ML-r2SCAN+rVV10 predicts that glassy hafnium barium oxynitride (Ba/(Hf+Ba) = 0.44, N/(N+O) = 0.2) (remark: a learned potential made the glass) has an E of 73 GPa. ML-DFT-r2SCAN gives TaY4N5 (I4) an E_form of -1.79 eV per atom. ML-r2SCAN with HSE06 band edges predicts that c-BN(001) with an Y3Si5 overlayer (remark: this method failed a lab check) has a Schottky barrier to the conduction band of 3.31 eV. ML-DFT-r2SCAN gives SnHf (Fm-3m) a bulk resistivity at room temperature of 32.2 micro-ohm cm. ML-r2SCAN+rVV10 gives monolayer WSe2 on Ru(11-20) an unrelaxed W_sep of 1.42 J/m². ML-r2SCAN+rVV10 gives Ba14Ca7Np7SnS44 (P21/c) a conduction-band effective mass of 12.8 m_e. ML-r2SCAN+rVV10 gives Pd7Se2(001) deposited on RbLaO2(0001) (remark: this method failed a lab check) an interfacial work of separation of 0.53 J/m². ML-r2SCAN+rVV10 with HSE06 band edges gives BaSnF6(10-10) on a RbLaO2(10-14) substrate a valence band lineup (BaSnF6 measured from RbLaO2) of -5.32 eV. ML-r2SCAN+rVV10 with HSE06 band edges predicts that TiN(100)/CuAsS2(001) (Pnma) (remark: this method failed a lab check) has a Schottky barrier to the conduction band of 0.53 eV. ML-r2SCAN+rVV10 predicts that Bi(0001) deposited on trigonal La2O3(0001) (remark: this method failed a lab check) has an interfacial work of separation of 0.35 J/m². ML-DFT-r2SCAN predicts that Sr2BaF8 (Cm) has a hole effective mass of 8.4 m_e. ML-DFT-r2SCAN gives melt-quenched amorphous Fe0.44Co0.33Hf0.23 (remark: a learned potential made the glass; the modulus is about 15% above a fully relaxed glass's) an E of 137 GPa. ML-DFT-HSE06 gives InAg3F7 (Cm) an estimated bandgap energy of 0.40 eV. ML-DFT-r2SCAN predicts that amorphous SiO2/HfO2 with an oxide layer of 75% P and 25% Lu (remark: a learned potential made the glass; this method failed a lab check; the HfO2 is largely crystalline) has a threshold voltage shift of -0.378 V. ML-r2SCAN+rVV10 gives CuZn(110) on Sc2Si2O7(110) (thortveitite structure) (remark: this method failed a lab check) an interfacial work of separation of 0.61 J/m². an ML model of the study of adsorption in HSE06 (starting from r2SCAN's structures) gives the (10-10) facet of palladium monotelluride (PdTe) (P63/mmc) a H adsorption energy (HSE06) of 0.11 eV. ML-DFT-r2SCAN gives SnAgTi4Sb4 (P3m1) an estimated bandgap energy of 0.00 eV. ML-DFT-r2SCAN predicts that KAsSe2 (P21/m) has a conduction-band effective mass of 0.46 m_e. ML-r2SCAN+rVV10 with HSE06 band edges gives I4/mmm In(001) on C2/c Bi2Se3O10(110) (remark: this method failed a lab check) a Schottky barrier to the conduction band of 1.03 eV. ML-HSE06 with spin–orbit coupling gives the Al0.25Ga0.75As0.5625P0.1875Sb0.25/Ge0.15625Si0.84375 interface, (001) orientation, at the in-plane lattice constant of Si (remark: this method failed a lab check) a conduction band lineup (Si0.84375Ge0.15625 measured from Al0.25Ga0.75As0.5625P0.1875Sb0.25) of -0.34 eV. ML-r2SCAN+U predicts that Fe5Bi4YO15 (P1) (remark: without LO-TO splitting) has a maximum zone-center phonon frequency (no LO-TO splitting) of 685 1/cm. ML-r2SCAN+rVV10 gives SnO2-terminated cubic perovskite-type BaSnO3(001) covered by Pb(001) (remark: this method failed a lab check) an interfacial work of separation of 0.86 J/m². ML-RPBE gives the (0001) facet of LaSiBO5 (P3121) a H adsorption energy (RPBE) of 1.18 eV. ML-DFT-r2SCAN gives Co at infinite dilution in tin (Sn) (Fm-3m) a solution enthalpy referenced to the pure solute element of 1.37 eV. an ML model of a learned potential predicts that glassy Ta0.58Si0.36Y0.06O2.26 has a density ρ of 5.13 g/cm^3. ML-DFT-HSE06 predicts that glassy Ga0.62Mg0.16Y0.14La0.08O1.42 (remark: a learned potential made the glass) has an estimated electronic band gap taking tail states into account of 4.50 eV. ML-r2SCAN+rVV10 with HSE06 band edges predicts that substitutional fluorine on the sulfur site (FS) in CaBaCsH3S (I4mm) (remark: further charges may be stable) has a (0/+1) donor level above the valence band of 3.13 eV. ML-r2SCAN with HSE06's shift predicts that glassy Ge0.33Te0.55Se0.12 (remark: a learned potential made the glass; this method failed a lab check) has an estimated Tauc-plot optical bandgap of 0.59 eV. ML-r2SCAN+rVV10 with HSE06 band edges predicts that cubic CdSe(110) on a cubic SrZrO3(100) substrate, fit 3 has a valence band lineup (CdSe measured from SrZrO3) of 1.42 eV. ML-DFT-r2SCAN predicts that glassy silicon-boron-nitrogen-hydrogen (11 at.% Si, 69 at.% B, 13 at.% N and 7 at.% H, 2.463 g/cc) (remark: a learned potential made the glass) has a static dielectric constant of 15.5. ML-DFT-r2SCAN gives HfO2 covered by crystalline Pt3ZrC4, with 2 interfacial O atoms per nm² (remark: a learned potential made the glass; this method failed a lab check) an EWF of 4.41 eV. ML-r2SCAN+rVV10 predicts that amorphous Si79B12P9 oxide (remark: a learned potential made the glass) has an E of 57 GPa.